# Properties predicted by machine learning for possibly hypothetical materials

With ML-r2SCAN, we obtain for Y2MgIn3 (P6_3/mmc, hexagonal) an interband ε2 (3 eV) of 15.1.

Calculations on Pd3Rh2Ga9 (Immm, orthorhombic) with ML-r2SCAN yield an interband ε2 (3 eV) of 14.8.

With ML-r2SCAN, we obtain for Ga3SnSb2Pt6 (Cmcm, orthorhombic) an interband ε2 (3 eV) of 11.6.

Calculations on Te7Ga5 (C2/m, monoclinic) with ML-r2SCAN yield an interband ε2 (3 eV) of 10.1.

With ML-r2SCAN, we obtain for CaAcHf4TiPN8 (I-4, tetragonal) an interband ε2 (3 eV) of 5.70.

Calculations on BaSr2InCu3Au3 (Fmmm) with ML-r2SCAN yield an interband ε2 (3 eV) of 5.86.

With ML-r2SCAN, we obtain for Sc5ZrSe6 (C2/m, monoclinic) an interband ε2 (3 eV) of 1.61.

Calculations on Co2Pt (P-3m1, trigonal) with ML-r2SCAN yield an interband ε2 (3 eV) of 14.5.

Calculations on LaGe2 (Cmcm, orthorhombic) with ML-r2SCAN yield an interband ε2 (3 eV) of 12.8.

Calculations on Y8MnPt4Rh (Amm2) with ML-r2SCAN yield an interband ε2 (3 eV) of 9.5.

With ML-r2SCAN, we obtain for Ca4Mg8Cu3Sn3N6 (P4/nmm, tetragonal) an interband ε2 (3 eV) of 10.4.

With ML-r2SCAN, we obtain for AlCrGaCo2W (Fm-3m) an interband ε2 (3 eV) of 23.5.

Calculations on BaSrSn8 (I4/mmm) with ML-r2SCAN yield an interband ε2 (3 eV) of 13.6.

With ML-r2SCAN+rVV10, we obtain for Ba10CuTe2IrF4 (R3m, rhombohedral) an interband ε2 (3 eV) of 4.44.

With ML-r2SCAN, we obtain for Fe6NiAlN2 (Fm-3m, cubic) an interband ε2 (3 eV) of 13.5.

Calculations on In14SnP (P4/mmm, tetragonal) with ML-r2SCAN yield an interband ε2 (3 eV) of 7.43.

With ML-r2SCAN, we obtain for Ti8NiCu3 (P4/mmm, tetragonal) an interband ε2 (3 eV) of 13.2.

With ML-r2SCAN, we obtain for Ca3Sc4In5Rh2Se3 (P-6m2, hexagonal) an interband ε2 (3 eV) of 10.8.

With ML-r2SCAN, we obtain for LaIn2Al (P4/mmm, tetragonal) an interband ε2 (3 eV) of 7.65.

Calculations on Ca7Be21Zn8Fe2C (R3m, rhombohedral) with ML-r2SCAN yield an interband ε2 (3 eV) of 10.5.

With ML-r2SCAN, we obtain for La2Ag3AuIn4 (P-4m2, tetragonal) an interband ε2 (3 eV) of 9.5.

With ML-r2SCAN, we obtain for YbSnGe2Ru (Immm, orthorhombic) an interband ε2 (3 eV) of 15.4.

With ML-r2SCAN, we obtain for Sn4Al3 (P-1) an interband ε2 (3 eV) of 9.1.

Calculations on Rh2ZnGa2 (P4/mbm, tetragonal) with ML-r2SCAN yield an interband ε2 (3 eV) of 9.4.

With ML-r2SCAN, we obtain for Cu4Al3 (C2/m) an interband ε2 (3 eV) of 16.3.

With ML-r2SCAN, we obtain for Ti3VSn2N2 (P3m1, trigonal) an interband ε2 (3 eV) of 13.3.

Calculations on Pt7ZnSc2 (I4/mmm, tetragonal) with ML-r2SCAN yield an interband ε2 (3 eV) of 17.0.

With ML-r2SCAN, we obtain for LuCu4In (P6_3mc, hexagonal) an interband ε2 (3 eV) of 11.6.

With ML-r2SCAN, we obtain for Zn7Cr2 (P-31m, trigonal) an interband ε2 (3 eV) of 17.3.

With ML-r2SCAN, we obtain for La2Ga2Al (P4/mbm, tetragonal) an interband ε2 (3 eV) of 12.2.

With ML-r2SCAN, we obtain for MnPt5Si (P4/mmm, tetragonal) an interband ε2 (3 eV) of 15.9.

With ML-r2SCAN, we obtain for In4BiV2Se (P2/m, monoclinic) an interband ε2 (3 eV) of 18.4.